compound	symmetry	case	theory	remark	result
cubic CaScRh₄	No. 216	-	ML-r2SCAN	-	plasma frequency 4.68 eV
crystalline MoTc on amorphous Al2O3 with 4.5 O/nm² between them	-	-	ML-r2SCAN	a learned potential made the glass	rigid work of separation 2.05 J/m²
monoclinic C₁₄H₈Cl₄K₂O₅	No. 15	chlorine monovacancy	ML-DD-RSH-CAM	further charges may be stable	(+/0) charge transition level above the VBM 3.02 eV
(202̄1) hexagonal Fe₂Sn₃ surface	No. 194	-	ML-r2SCAN	-	work function φ 4.31 eV
SrMg2N2	P-3m1	La on Sr's site, in the growth that favours it most	ML-r2SCAN with HSE06 band edges	further charges may be stable	defect formation energy at mid-gap -0.10 eV
film of Cu(001) on Al₂SiO₅(001)	-	-	ML-r2SCAN+rVV10 with HSE06 band edges	-	Schottky barrier Φn 3.48 eV
rhombohedral MoSi₃	No. 166	neutral silicon monovacancy, Si-rich	ML-r2SCAN	-	defect formation energy 1.95 eV
tetragonal YCoSn₃	No. 107	-	ML-r2SCAN	-	bulk modulus K 82 GPa
monoclinic GeC₂O₂Cl₂	No. 15	-	ML-r2SCAN	-	bulk modulus K 8.0 GPa
amorphous Sc2O3 on Si	-	-	ML-r2SCAN with hybrid band edges, after melting in r2SCAN	this method failed a lab check	CBO (Sc₂O₃ relative to Si) 1.51 eV
CaLa2Sn5	Cmcm	-	ML-r2SCAN	-	predicted VBM–CBM gap 0.00 eV
(001) orthorhombic Zr₆CoNi surface	No. 38	-	ML-r2SCAN	-	surface energy per unit area 1.64 J/m²
K2Zn2PtS5	C2/m	-	ML-r2SCAN	-	bulk modulus K 39.8 GPa
rhombohedral PbB₄N₄	No. 166	-	ML-HSE06	-	predicted VBM–CBM gap 0.05 eV
a-GeSiTeSe (atomic ratio Ge:Si:Te:Se = 8:17:63:12)	-	-	ML-r2SCAN+D3	a learned potential made the glass	energy of formation per atom -0.02 eV atom⁻¹
In₀.₀₆₂₅Al₀.₉₃₇₅As/InAs₀.₂₅P₀.₇₅ heterostructure grown on GaAs(001)	-	-	ML-HSE06 with spin–orbit coupling	this method failed a lab check	ΔEc (InAs₀.₂₅P₀.₇₅ relative to In₀.₀₆₂₅Al₀.₉₃₇₅As) -0.44 eV